Estimated by a model fitted to DFT

compound	theory	remark	result
tetragonal SnO₂ (101)/tetragonal ScPO₄ (110)	ML-estimated r²SCAN+rVV10	-	work of separation per unit area 1.38 J/m^2
hexagonal TaB₂ (0001)/monoclinic Bi₂In₄S₉ (001)	ML-estimated r²SCAN+rVV10	this method failed a lab check: work of separation	work of separation per unit area 2.92 J/m^2
cubic SrMg (111)/tetragonal Ta₅Ge₃ (110)	ML-estimated r²SCAN+rVV10	-	work of separation per unit area 2.25 J/m^2
1T-PdTe₂ (0001)/rhombohedral BaGeF₆ (112̄0)	ML-estimated r²SCAN+rVV10	this method failed a lab check: work of separation	work of separation per unit area 0.17 J/m^2
MoO₂ (100)–Hf (0001) interface	ML-estimated r²SCAN+rVV10	this method has passed no lab check, and failed one on pairs that react	interface separation energy 3.8 J/m^2
LaPO₄ (001)–La (111) interface	ML-estimated r²SCAN+rVV10	this method failed a lab check: a work of adhesion's change between two substrates	interface separation energy 1.14 J/m^2
Os(0001) on TiC(110) (rock salt structure)	ML-estimated r²SCAN+rVV10	this method has passed no lab check, and failed one on pairs that react	interface separation energy 5.41 J/m^2
rhombohedral CuAlO₂ (011̄2)/cubic SrO (100)	ML-estimated r²SCAN+rVV10	-	work of separation per unit area 0.76 J/m^2
Li-terminated LiAlO₂ (101)–Os (0001) interface	ML-estimated r²SCAN+rVV10	this method failed a lab check: a work of adhesion's change between two substrates	interface separation energy 0.89 J/m^2
P6/mmm NbB2(10-11) on Pm-3m Ba3SnO(110)	ML-estimated r²SCAN+rVV10	-	work of separation per unit area 1.12 J/m^2
cubic YIr₂ (111)/rhombohedral MgB₉N (0001)	ML-estimated r²SCAN+rVV10	this method failed a lab check: work of separation	work of separation per unit area 4.17 J/m^2
Pm-3m FeNi3(111) on Fm-3m Rh2P(111)	ML-estimated r²SCAN+rVV10	-	work of separation per unit area 3.02 J/m^2
tetragonal Ba₂OTe (001)/tetragonal Sr₄As₂O (001)	ML-estimated r²SCAN+rVV10	-	work of separation per unit area 0.82 J/m^2
I41/amd NbBO4(110) on Cmce Bi2TeO6(110)	ML-estimated r²SCAN+rVV10	-	work of separation per unit area 1.3 J/m^2
L12 VRh₃ (100)/NaCl-type LuN (100)	ML-estimated r²SCAN+rVV10	this method failed a lab check: work of separation	work of separation per unit area 2.39 J/m^2
orthorhombic NbB (111)/tetragonal AgAlS₂ (101)	ML-estimated r²SCAN+rVV10	this method failed a lab check: work of separation	work of separation per unit area 1.79 J/m^2
Pnma PdGe(101) on Fm-3m Al(100)	ML-estimated r²SCAN+rVV10	-	work of separation per unit area 2.36 J/m^2
P63/mcm Ti5Si3(10-10) on Pbam Ti9Se2(010)	ML-estimated r²SCAN+rVV10	-	work of separation per unit area 3.21 J/m^2
NbN (110)–Sn (100) interface	ML-estimated r²SCAN+rVV10	this method has passed no lab check, and failed one on pairs that react	interface separation energy 2.25 J/m^2
I41/a CaWO4(001) on P63mc AlN(11-20)	ML-estimated r²SCAN+rVV10	-	work of separation per unit area 2.34 J/m^2
hexagonal MoC (101̄0)/TiSi₂ (021) (Cmcm)	ML-estimated r²SCAN+rVV10	-	work of separation per unit area 3.35 J/m^2
monoclinic Sr₂Ru₃O₁₀ (100)/WC-type MoP (101̄1)	ML-estimated r²SCAN+rVV10	-	work of separation per unit area 2.1 J/m^2
Pm-3m NbRh3(100) on I4/mcm W2B(001)	ML-estimated r²SCAN+rVV10	-	work of separation per unit area 6.49 J/m^2
cubic Laves phase YNi₂ (110)/hexagonal Co (0001)	ML-estimated r²SCAN+rVV10	-	work of separation per unit area 3.75 J/m^2